Surrogate-model predictions

When Ge on Si's site next to a vacancy of Si in 3C-SiC (F-43m) is calculated with ML-predicted HSE06 (remark: shallow levels aren't counted), the (+1/0) level measured from the valence band maximum is 0.06 eV.
When Sr on Si's site next to Y on Zr's site in zircon, ZrSiO4 is calculated with ML-predicted HSE06 (remark: shallow levels aren't counted), the 0/-1 charge-state transition energy above the VBM is 1.22 eV.
When interstitial Ni and the Ti-on-Zr substitution side by side in monoclinic ZrO2 is calculated with ML-HSE06, the complex binding energy, Ti_Zr(0) + Ni_i(+1) → Ti_Zr–Ni_i(+1) is 0.39 eV.
We ran ML-HSE06 on the Cu_i-Mn_i pair in Si-I (remark: shallow levels aren't counted) and found that its transition level above valence band (+2/+1) is 0.52 eV.